# ML estimates for materials that may not exist (not simulated directly)

monoclinic O14H14Cu2Br2N4 (space group P21) by ML-HSE06 => estimated band gap 4.13 eV
trigonal Ba2(OLi)2ICl (space group P3m1) by ML-HSE06 => estimated band gap 4.42 eV
trigonal TaMnV6SiB3 (space group P-3m1) by ML-HSE06 => estimated band gap 0.00 eV
tetragonal KZnVO4 (space group I-4) by ML-HSE06 => estimated band gap 5.07 eV
Na3I2Br (space group Immm) by ML-HSE06 => estimated band gap 4.75 eV
rhombohedral Ta8AsS (space group R-3m) by ML-HSE06 => estimated band gap 0.00 eV
RaCa7O8 (space group P3m1) by ML-GW (G0W0 from r²SCAN) => estimated band gap 4.94 eV
hexagonal CuNb4Se8 (space group P63/mmc) by ML-GW (G0W0 from HSE06) => estimated band gap 0.13 eV
C12H20N14Ni (space group P-1) by ML-HSE06 => estimated band gap 3.83 eV
monoclinic C16H12O2S2 (space group P21/c) by ML-G0W0 with spin-orbit coupling => estimated band gap 4.35 eV
monoclinic Ag5AuSe4 (space group C2/m) by ML-HSE06 => estimated band gap 0.00 eV
rhombohedral Na12Fe12Te7SeO48 (space group R-3) by ML-HSE06 => estimated band gap 3.39 eV
monoclinic KZn15Se5S10Cl (space group Pm) by ML-HSE06 => estimated band gap 2.76 eV
monoclinic CaIn15Sb15Se (space group Cm) by ML-HSEsol => estimated band gap 0.43 eV
orthorhombic SrAlAsSe (space group Pca21) by ML-HSE06 => estimated band gap 2.28 eV
hexagonal FrAc2SbTe2 (space group P63/mmc) by ML-HSE06 => estimated band gap 1.26 eV